Task: estimate the ML-r2SCAN result for a-B<sub>10</sub>Cr<sub>7</sub>P<sub>76</sub>Ti<sub>7</sub> (remark: a learned potential made the glass; the modulus is about 15% above a fully relaxed glass's).
Answer: Young's modulus 75 GPa

Q: What does ML-r2SCAN+U give for Na2CoO3 (#64) (remark: without LO-TO splitting)?
A: The highest zone-center phonon is 744 cm-1.

Task: estimate the ML-r2SCAN result for BC<sub>4</sub>Zr<sub>5</sub> (No. 166) (remark: without LO-TO splitting).
Answer: highest zone-center phonon 683 cm-1

Q: What does ML-r2SCAN+rVV10 give for a-La<sub>0.58</sub>Ta<sub>0.22</sub>Ge<sub>0.2</sub>O<sub>1.82</sub> (remark: a learned potential made the glass)?
A: The density is 6.4 g/cm³.

Task: estimate the ML-r2SCAN result for Cs2MgF4 (Cc).
Answer: static dielectric constant 7

Task: estimate the ML-r2SCAN with HSE06 band edges result for Lu on the Ba site in Ba<sub>3</sub>Lu<sub>4</sub>O<sub>9</sub> (No. 155) (remark: further charges may be stable).
Answer: transition level above valence band (0/-1) 4.6 eV

Q: What does ML-r2SCAN give for Pt<sub>4</sub>Sn<sub>2</sub>Sr<sub>3</sub> (No. 12)?
A: The formation energy is -0.9 eV/atom.

Q: What does ML-r2SCAN+rVV10 give for Ga3AsSe3 (P4mm)?
A: The shear modulus is 26 GPa.